KRh<sub>2</sub>As<sub>2</sub> in C2/m | ML-r2SCAN meta-GGA | bulk modulus 48.8 GPa
ZrSi<sub>3</sub>S<sub>8</sub> in P2<sub>1</sub>/c | ML-r2SCAN+rVV10 | bulk modulus 21.7 GPa
InAl<sub>3</sub>P<sub>4</sub> in P-43m | ML-r2SCAN meta-GGA | bulk modulus 85 GPa
Fe2WO4 in C2/m | ML-r2SCAN+U | bulk modulus 167 GPa
SrCoSiH in P4/nmm | ML-r2SCAN meta-GGA | bulk modulus 63 GPa
lanthanum disilicate (La<sub>2</sub>Si<sub>2</sub>O<sub>7</sub>) in P2<sub>1</sub>/c | ML-r2SCAN+rVV10 | bulk modulus 103 GPa
Mg<sub>3</sub>C<sub>2</sub>Sn<sub>3</sub> in C222 | ML-r2SCAN meta-GGA | bulk modulus 66 GPa
InGeTaO<sub>6</sub> in P4<sub>2</sub>nm | ML-r2SCAN meta-GGA | bulk modulus 225 GPa
YRuSn<sub>3</sub> in I4mm | ML-r2SCAN meta-GGA | bulk modulus 86 GPa
Sc<sub>3</sub>Ni<sub>6</sub>Pb<sub>5</sub> in Immm | ML-r2SCAN meta-GGA | bulk modulus 94 GPa
AgGaAl4 in Cmcm | ML-r2SCAN meta-GGA | bulk modulus 83 GPa
Mo<sub>12</sub>Ni in R-3 | ML-r2SCAN meta-GGA | bulk modulus 266 GPa